* a-HfZnO3 on an InP substrate: ML-r²SCAN with hybrid band edges (remark: a learned potential made the glass; this method failed a lab check) conduction-band offset ΔEc (HfZnO3 relative to InP) 1.75 eV
* CaMg(CO3)2 (R-3, rhombohedral), substitutional manganese on the calcium site (Mn_Ca): ML-r²SCAN with HSE06 band edges (remark: further charges may be stable) (+1/0) CTL above the VBM 1.94 eV
* CaMgGe (P4/nmm, tetragonal): ML-r2SCAN (remark: without LO-TO splitting) highest-frequency Γ mode without LO–TO splitting 287 cm-1
* Si0.78125Ge0.21875/ZnSe interface, strained to Ge (110): ML-HSE06 + SOC (remark: this method failed a lab check) conduction band offset Ec(ZnSe) − Ec(Si0.78125Ge0.21875) 0.25 eV
* Zr8V16RhW2 (I4/mmm, tetragonal): ML-r²SCAN+rVV10, quasi-harmonic to first order mean linear thermal expansion coefficient at 300 K from r2SCAN 7.0 10⁻⁶/K
* Ga2ZrSi (Fm-3m, cubic): ML-DD-RSH-CAM with spin-orbit coupling estimated band gap Eg 0.35 eV
* P63/mcm Zr5Ge3(10-10)/Fm-3m BaS(100) interface: ML-r²SCAN+rVV10 (remark: this method failed a lab check) ideal work of separation (W_sep) 1.25 J m⁻²
* Fm-3m AgBr(110)/F-43m SiC(110) heterojunction: ML-r²SCAN+rVV10 with HSE06 band edges valence band offset Ev(AgBr) − Ev(SiC) -0.04 eV
* Sr6Ca2AlAgPd2 (I-4m2, tetragonal): ML-r2SCAN estimated band gap Eg 0.00 eV
* Cr5Co5Po2As3 (P-62m, hexagonal): ML-r²SCAN, quasi-harmonic to first order mean linear thermal expansion coefficient at 300 K from r2SCAN 14.7 10⁻⁶/K
* Zn7Pt(O2)8 (R-3): ML-r2SCAN (remark: without LO-TO splitting) highest-frequency Γ mode without LO–TO splitting 860 cm-1
* monolayer MoSi2N4 on a TiC(100) electrode: ML-r²SCAN+rVV10 with HSE06 band edges (remark: this method failed a lab check) n-type SBH 0.77 eV
* amorphous Si58La34Al8 oxide: ML-r2SCAN (remark: a learned potential made the glass) per-atom formation energy -3.23 eV atom⁻¹
* Zn5Se4O (R3m, rhombohedral): ML-r2SCAN direction-averaged phonon thermal conductivity of the isotopically pure crystal at 300 K from the Boltzmann transport equation with r2SCAN 8.7 W m-1 K-1
* BaGa3 (P42/mnm, tetragonal): ML-revTPSS formation energy from the elements -0.40 eV atom⁻¹
* Zr2Be4CrP8Pd3 (P21/c, monoclinic): ML-r²SCAN+rVV10 estimated band gap Eg 0.00 eV
* quadruple perovskite NdCu3Fe4O12, T = 300 K: ML-r²SCAN+U isotopically pure lattice thermal conductivity 11.1 W m-1 K-1
* Al0.125Ga0.875N/In0.0625Al0.8125Ga0.125N on GaN(0001): ML-HSE06 + SOC (remark: this method failed a lab check) valence band offset Ev(Al0.125Ga0.875N) − Ev(In0.0625Al0.8125Ga0.125N) 0.36 eV
* KTaO3/Ba0.5Sr0.5TiO3 interface, strained to PrScO3 (001): an ML model of a dielectric-dependent hybrid + SOC (remark: this method failed a lab check) conduction band offset Ec(Ba0.5Sr0.5TiO3) − Ec(KTaO3) -0.15 eV
* Fm-3m HfN(100) deposited on P-3m1 CaZn2As2(0001): ML-r²SCAN+rVV10 with HSE06 band edges (remark: this method failed a lab check) n-type SBH 0.43 eV
* CuGe (110) (P213, cubic): ML-RPBE DFT-RPBE adsorption energy E_ads of C 3.57 eV
* NaAcSiSe4 (P21/m, monoclinic): ML-r2SCAN αV/3 at 300 K 23.5 10⁻⁶/K
* Cu4Si4As4SeS3 (R3m), interstitial H: an ML model of the study of a defect (r²SCAN, against HSE06's band edges) (remark: further charges may be stable) defect formation energy at mid-gap under the most favorable growth conditions 1.60 eV
* fcc Sn, dilute Rh impurity: ML-r2SCAN solution enthalpy referenced to the pure solute element -0.33 eV